A fitted model's guesses for materials that may not exist:

orthorhombic TiGeSe3S (space group #36) was studied in ML-r2SCAN+rVV10 (remark: without LO-TO splitting), where its highest-frequency Γ mode without LO–TO splitting equals 412 cm⁻¹.

Within ML-r2SCAN meta-GGA, trigonal CsMgRhF6 (space group #163) (remark: without LO-TO splitting) is found to have a highest-frequency Γ mode without LO–TO splitting of 578 cm⁻¹.

Mg3Al2Ge7P12Ru (space group P-1) was studied in ML-r2SCAN meta-GGA (remark: without LO-TO splitting), where its highest-frequency Γ mode without LO–TO splitting equals 430 cm⁻¹.

Within ML-r2SCAN meta-GGA, orthorhombic Mg16PS15 (space group #42) (remark: without LO-TO splitting) is found to have a highest-frequency Γ mode without LO–TO splitting of 416 cm⁻¹.

Within ML-HSE06 hybrid DFT, SrHfAs2O8 (space group C2/c) (remark: without LO-TO splitting) is found to have a highest-frequency Γ mode without LO–TO splitting of 963 cm⁻¹.

trigonal Zn3O(OH)4 (space group #164) was studied in ML-r2SCAN+D4 (remark: without LO-TO splitting), where its highest-frequency Γ mode without LO–TO splitting equals 3775 cm⁻¹.

orthorhombic Li2EuGeO4 (space group #29) was studied in ML-r2SCAN meta-GGA (remark: without LO-TO splitting), where its highest-frequency Γ mode without LO–TO splitting equals 771 cm⁻¹.

Within ML-r2SCAN meta-GGA, monoclinic InSnF5 (space group #14) (remark: without LO-TO splitting) is found to have a highest-frequency Γ mode without LO–TO splitting of 551 cm⁻¹.

rhombohedral Ag3TaSe3S (space group #160) was studied in ML-r2SCAN+rVV10 (remark: without LO-TO splitting), where its highest-frequency Γ mode without LO–TO splitting equals 362 cm⁻¹.

EuCN2 (space group R-3m) was studied in ML-r2SCANh (remark: without LO-TO splitting), where its highest-frequency Γ mode without LO–TO splitting equals 2127 cm⁻¹.

FeCeS5 (space group P21/m) was studied in ML-r2SCAN+rVV10 (remark: without LO-TO splitting), where its highest-frequency Γ mode without LO–TO splitting equals 535 cm⁻¹.

Within ML-r2SCAN+rVV10, monoclinic MgNp3Ag2SnS10 (space group #5) (remark: without LO-TO splitting) is found to have a highest-frequency Γ mode without LO–TO splitting of 345 cm⁻¹.

orthorhombic CaRhSb (space group #62) was studied in ML-r2SCAN meta-GGA (remark: without LO-TO splitting), where its highest-frequency Γ mode without LO–TO splitting equals 226 cm⁻¹.

Within ML-r2SCANh, tetragonal Lu4Si2Se7Te3 (space group #141) (remark: without LO-TO splitting) is found to have a highest-frequency Γ mode without LO–TO splitting of 455 cm⁻¹.

Within ML-r2SCAN meta-GGA, cubic zinc aluminum telluride (space group #227) (remark: without LO-TO splitting) is found to have a highest-frequency Γ mode without LO–TO splitting of 302 cm⁻¹.

Within ML-r2SCAN meta-GGA, Ba3SrAg2 (space group C2/m) (remark: without LO-TO splitting) is found to have a highest-frequency Γ mode without LO–TO splitting of 109 cm⁻¹.

Within ML-r2SCAN meta-GGA, tetragonal SrPr2ZnO5 (space group #140) (remark: without LO-TO splitting) is found to have a highest-frequency Γ mode without LO–TO splitting of 648 cm⁻¹.

Within ML-r2SCAN meta-GGA, Zr5Sc2Co3P5 (space group Pmma) (remark: without LO-TO splitting) is found to have a highest-frequency Γ mode without LO–TO splitting of 389 cm⁻¹.

orthorhombic Sn2SiO6 (space group #18) was studied in ML-r2SCANh (remark: without LO-TO splitting), where its highest-frequency Γ mode without LO–TO splitting equals 901 cm⁻¹.

Within ML-r2SCAN+U, tetragonal GaCrSbO6 (space group #102) (remark: without LO-TO splitting) is found to have a highest-frequency Γ mode without LO–TO splitting of 791 cm⁻¹.

monoclinic K2CrH2F8 (space group #14) was studied in ML-r2SCAN+U (remark: without LO-TO splitting), where its highest-frequency Γ mode without LO–TO splitting equals 3293 cm⁻¹.

tetragonal GaCrAsO6 (space group #102) was studied in ML-r2SCAN+U (remark: without LO-TO splitting), where its highest-frequency Γ mode without LO–TO splitting equals 803 cm⁻¹.

Within ML-r2SCANh, tetragonal RbTaOF4 (space group #85) (remark: without LO-TO splitting) is found to have a highest-frequency Γ mode without LO–TO splitting of 875 cm⁻¹.

Within ML-r2SCAN meta-GGA, tetragonal AgAu12Zn3 (space group #123) (remark: without LO-TO splitting) is found to have a highest-frequency Γ mode without LO–TO splitting of 176 cm⁻¹.

Within ML-r2SCAN meta-GGA, orthorhombic Ba2ScGaSe5 (space group #36) (remark: without LO-TO splitting) is found to have a highest-frequency Γ mode without LO–TO splitting of 302 cm⁻¹.

Within ML-r2SCAN+rVV10, Ca3MgTe4 (space group P4/mmm) (remark: without LO-TO splitting) is found to have a highest-frequency Γ mode without LO–TO splitting of 217 cm⁻¹.

Within ML-r2SCAN+rVV10, monoclinic AlGaTeSe4 (space group #14) (remark: without LO-TO splitting) is found to have a highest-frequency Γ mode without LO–TO splitting of 377 cm⁻¹.

Within ML-r2SCAN meta-GGA, cubic Y10Ti13C18 (space group #217) (remark: without LO-TO splitting) is found to have a highest-frequency Γ mode without LO–TO splitting of 736 cm⁻¹.

Within ML-r2SCAN+U, ZnCr4Te8 (space group Cm) (remark: without LO-TO splitting) is found to have a highest-frequency Γ mode without LO–TO splitting of 238 cm⁻¹.

hexagonal Mg3CoN3 (space group #176) was studied in ML-r2SCAN+U (remark: without LO-TO splitting), where its highest-frequency Γ mode without LO–TO splitting equals 712 cm⁻¹.

Within ML-r2SCAN+rVV10, La2O3 (space group P21/m) (remark: without LO-TO splitting) is found to have a highest-frequency Γ mode without LO–TO splitting of 541 cm⁻¹.

rhombohedral HgCd4S5 (space group #160) was studied in ML-HSE06 hybrid DFT (remark: without LO-TO splitting), where its highest-frequency Γ mode without LO–TO splitting equals 312 cm⁻¹.